Estimated by a model fitted to DFT

Within surrogate r2SCAN+rVV10, Pm-3m SrTl(111) on P41212 SiO2(101) (remark: this method failed a lab check: work of separation) is found to have a work of separation of 2.41 J/m². SiO2(001) [P41212]/ScAlN2(010) [Pmc21] [wurtzite (10-10)] was studied in surrogate r2SCAN+rVV10, where its work of separation equals 2.79 J/m². Within surrogate r2SCAN+rVV10, TlCl(100) [Pm-3m]/KH(100) [Fm-3m] is found to have a work of separation of 0.3 J/m². ZrB12(110) [Fm-3m]/DyH2(110) [Fm-3m] was studied in surrogate r2SCAN+rVV10, where its work of separation equals 3.29 J/m². Within surrogate r2SCAN+rVV10, ZnCr2O4(100) [Fd-3m]/FeAs2(101) [Pnnm] is found to have a work of separation of 1.66 J/m². TbZn(110) [Pm-3m]/Ho(0001) [P63/mmc] was studied in surrogate r2SCAN+rVV10, where its work of separation equals 2.35 J/m². Within surrogate r2SCAN+rVV10, ZnF2(100) [P42/mnm]/KLuS2(10-11) [R-3m] is found to have a work of separation of 0.77 J/m². Within surrogate r2SCAN+rVV10, P-3m1 ZrTe2(0001) on P4/mmm TiAl(001) is found to have a work of separation of 2.09 J/m². W2B(101) [I4/mcm]/MgF2(110) [P42/mnm] was studied in surrogate r2SCAN+rVV10 (remark: this method failed a lab check: work of separation), where its work of separation equals 0.89 J/m². Within surrogate r2SCAN+rVV10, TiAl3(001) [I4/mmm]/LaCuOS(001) [P4/nmm] (remark: this method failed a lab check: work of separation) is found to have a work of separation of 2.96 J/m². V(110) [Im-3m]/LaCuOSe(100) [P4/nmm] was studied in surrogate r2SCAN+rVV10 (remark: this method failed a lab check: work of separation), where its work of separation equals 2.62 J/m². Within surrogate r2SCAN+rVV10, Mo(110) [Im-3m]/PtSn(10-10) [P63/mmc] is found to have a work of separation of 2.98 J/m². Within surrogate r2SCAN+rVV10, CrB(010) [Cmcm]/Mo(110) [Im-3m] is found to have a work of separation of 5.4 J/m². Fm-3m Ca(100) on I41/a SrWO4(101) was studied in surrogate r2SCAN+rVV10 (remark: this method failed a lab check: work of separation), where its work of separation equals 0.81 J/m². Within surrogate r2SCAN+rVV10, Pnma Cr3C(011) on Fd-3m YRh2(100) is found to have a work of separation of 4.07 J/m². Within surrogate r2SCAN+rVV10, TiC(100) [Fm-3m]/CdAs2O6(10-10) [P-31m] (remark: this method failed a lab check: work of separation) is found to have a work of separation of 2.06 J/m². Within surrogate r2SCAN+rVV10, CrB4(100) [Pnnm]/Na2O(110) [Fm-3m] (remark: this method failed a lab check: work of separation) is found to have a work of separation of 2.66 J/m². Pm-3n Mo3Ge(100) on Fm-3m NdTe(100) was studied in surrogate r2SCAN+rVV10, where its work of separation equals 2.1 J/m². ScRh3(100) [Pm-3m]/Ta(110) [Im-3m] was studied in surrogate r2SCAN+rVV10, where its work of separation equals 6.34 J/m². Within surrogate r2SCAN+rVV10, P63/mmc Cr2AlC(10-10) on P63/mmc Mo2GaC(0001) is found to have a work of separation of 3.64 J/m². a film of Pb(111) on Mo-ended SrMoO3(001) was studied in surrogate r2SCAN+rVV10 (remark: this method has passed no lab check, and failed one on pairs that react), where its work of separation equals 0.98 J/m². Fm-3m LiF(100) on F-43m TiPtGe(100) was studied in surrogate r2SCAN+rVV10, where its work of separation equals 0.45 J/m². TaB2(10-12) [P6/mmm]/V(110) [Im-3m] was studied in surrogate r2SCAN+rVV10, where its work of separation equals 5.81 J/m². Within surrogate r2SCAN+rVV10, ThNi2(10-10) [P6/mmm]/Fe3Al2Si4(010) [Cmcm] is found to have a work of separation of 4.77 J/m².